We used a machine-learned model to estimate what the named method would give for every value below; these are not calculations or measurements. Some random noise has been added.

The interfacial segregation energy for the N-on-Si substitution at the SiGe (110) face beneath a layer of HfN (remark: an idealized interface), according to ML-r²SCAN, is -2.11 eV.
For the H_i defect at the interface of TaPt$_2$ on Si (001) (remark: an idealized interface), we find the ML-r²SCAN segregation energy per dopant atom to be -1.65 eV.
In the case of one Zn atom in place of a host Si atom placed at the NbO-on-Si (111) interface (remark: an idealized interface), the segregation energy (energy change on moving the dopant from inside the semiconductor to its most stable interface site) from ML-r²SCAN is -2.0 eV.
We report the ML-r²SCAN interface segregation energy (referenced to the dopant inside the semiconductor, negative if the best interface site attracts it) for a substitutional Sb atom in the interfacial region of ZrW$_2$/Si (001) (remark: an idealized interface) as -1.6 eV.
Note that the ML-r²SCAN interface segregation energy (referenced to the dopant inside the semiconductor, negative if the best interface site attracts it) for the Hf interstitial at the boundary between Si (001) and a film of CuAl (remark: an idealized interface) is -2.6 eV.
Modelling the Bi_Ge substitutional defect sitting between the VSi$_2$ (CrSi2 type) film and the Ge (110) surface (remark: an idealized interface) with ML-r²SCAN, one finds that the interface segregation energy (lowest-energy interface site minus semiconductor bulk site) is -1.4 eV.
The value we adopt for the ML-r²SCAN dopant segregation energy (best interface site relative to the semiconductor interior, negative if the interface is preferred) of substitutional In placed at the NbC-on-Si (001) interface (remark: an idealized interface) is about -1.11 eV.
For the interface segregation energy for an extra S atom between lattice sites at the interface of VIr$_3$ (relaxed from COD 1538096) on Si (111) (remark: an idealized interface), the ML-r²SCAN value is -2.36 eV.
In the case of Sb on the Si sublattice where Y$_5$Sn$_3$ meets Si (001) (remark: an idealized interface), the interfacial segregation energy from ML-r²SCAN is -1.1 eV.
Our ML-r²SCAN estimate of the segregation energy per atom (most stable interface position minus a position inside the semiconductor) for interstitial Zn at the SiGe (110) face beneath a layer of Ir (remark: an idealized interface) is -2.1 eV.
Density functional theory with ML-r²SCAN puts the interfacial dopant segregation energy for substitutional Bi on the Ge site in the interfacial region of a-Zr$_{0.8}$Sc$_{0.2}$O$_{1.9}$/Ge (001) (remark: an idealized interface; a learned potential made the glass) at -0.8 eV.
When N occupying one Si site at the interface of Mo$_3$Ga on Si (001) (remark: an idealized interface) is treated with ML-r²SCAN, the segregation energy (energy change on moving the dopant from inside the semiconductor to its most stable interface site) is -2.13 eV.
In this work, the bulk-to-interface segregation energy for interstitial Cu at the junction of Na and Si (110) (remark: an idealized interface) at the ML-r²SCAN level is -1.34 eV.
In the case of the WSi$_2$/SiGe (001) interface with Cl at an interstitial site (remark: an idealized interface), the dopant segregation energy (positive if the dopant prefers the semiconductor interior to every interface site) from ML-r²SCAN is -3.2 eV.
For As at a site normally held by Si placed at the a-SiO$_2$-on-Si (001) interface (remark: an idealized interface; a learned potential made the glass), the ML-r²SCAN segregation energy (best interface site versus semiconductor bulk, negative values favour pile-up) is about -0.68 eV.
With the ML-r²SCAN functional, the minimum segregation energy (interface minus semiconductor interior, at the most favourable site) for substitutional P on the Si site at the interface that SiGe (110) forms with IrGe (remark: an idealized interface) works out to -1.2 eV.
Checked the ML-r²SCAN dopant segregation energy (best interface site relative to the semiconductor interior, negative if the interface is preferred) for the Al interstitial at the boundary between Ge (110) and a film of TaC (remark: an idealized interface) and got -2.5 eV.
With ML-r²SCAN, the minimum segregation energy (interface minus semiconductor interior, at the most favourable site) for the TaCr$_2$/Si (111) interface with substitutional Te on the Si site (remark: an idealized interface) is about -1.7 eV.
